Machine-learning estimates (not calculations):

compound  method  interfacial energy σ [J/m²]
Zr3Fe deposited on GaN(0001)  ML-DFT (r2SCAN)  -0.9
Ti2AlC deposited on β-Ga2O3(100)  ML-DFT (r2SCAN)  -3.4
AuCu3 deposited on Ga2AsSb(110)  ML-DFT (r2SCAN)  0.7
MoSi2 on AlAs(001)  ML-DFT (r2SCAN)  2.1
Pt5Ga3 deposited on ZnS(001)  ML-DFT (r2SCAN)  1.0
Os deposited on AlGaAs2(001)  ML-DFT (r2SCAN)  2.0
Mo2C on α-Ga2O3(0001)  ML-DFT (r2SCAN)  1.3
Y3Si5 deposited on c-BN(110)  ML-DFT (r2SCAN)  2.8